Estimates, from a fitted model

Columns: ML-estimated work function Φ [eV]; ML-estimated modulus of compression [GPa]
Rb3Tb2GeBr9Cl4: 4.72, 14.2
CsNd2Ag3Te4.7O0.3: 4.15, 33.3
P0.98Sb0.02 (Cmce): 4.22, 27.1
CdSi2SH2N3I: 4.98, 37.3
Pd0.01Si0.99C: 5.07, 217
Mn0.98Fe1.1658Ga0.8442O4: 4.84, 168
NaTe: 4.30, 17.5
PdFeO2: 4.81, 180
V6O5: 3.73, 185
AuSe2 (P63/mmc, no. 194): 5.47, 37.3
Ga3Te4: 4.41, 29.7
CeTa12 (I4/mmm, no. 139): 3.60, 171
PrSrAsO: 3.16, 71
MgMnFe2O5: 4.87, 157
LaB5.85P0.01 (Pm-3m, no. 221): 2.89, 174
K2Hg0.94Cd0.06I4: 4.69, 10.3